ML-r2SCAN+U and HSE06 gives SrV(AsO4)2 (C2/m, monoclinic) a static dielectric constant of 16.7.

ML-DFT (PBEsol) predicts that LuAlO3 (Pnma, orthorhombic) has a static dielectric constant of 16.7.

ML-r2SCAN meta-GGA gives Gd3NbO7 (Pnma, orthorhombic) a static dielectric constant of 33.7.

ML-r2SCAN meta-GGA gives Ba3Ra3Ge4O14 (Pmc21) a static dielectric constant of 13.0.

ML-r2SCANh gives Ti6CdGe3Pb2O21 (P212121, orthorhombic) a static dielectric constant of 42.2.

ML-r2SCAN and HSE06 predicts that Sr3CuIrS6 (C2/c, monoclinic) has a static dielectric constant of 13.9.

ML-r2SCAN, with HSE06's ε∞ gives MgGd2O4 (Pnma, orthorhombic) a static dielectric constant of 18.1.

ML-r2SCAN+U and HSE06 predicts that Sr4Hf3MnIrO13 (Cmc21, orthorhombic) has a static dielectric constant of 26.8.

ML-r2SCAN+U and HSE06 gives K2BaGd2O5 (R3m, rhombohedral) a static dielectric constant of 17.1.

ML-r2SCAN and r2SCAN+rVV10 gives PtS2 (P-3m1, trigonal) a static dielectric constant of 16.7.

ML-r2SCAN meta-GGA predicts that H7C5S4N7 (C2/c, monoclinic) has a static dielectric constant of 4.86.

ML-r2SCAN meta-GGA predicts that Y2Zr2O5Se2 (I4/mmm, tetragonal) has a static dielectric constant of 16.2.

ML-r2SCANh predicts that ordered Mg0.75Cd0.25S (Pmn21, orthorhombic) has a static dielectric constant of 6.8.

ML-r2SCAN+U and HSE06 gives ZnNi7Al16O32 (Cm, monoclinic) a static dielectric constant of 9.1.

ML-r2SCAN and r2SCAN+rVV10 gives cubic vacancy-ordered double perovskite Rb2TeI6 a static dielectric constant of 10.1.

ML-r2SCAN+rVV10 gives KNdS2 (R-3m, rhombohedral) a static dielectric constant of 11.9.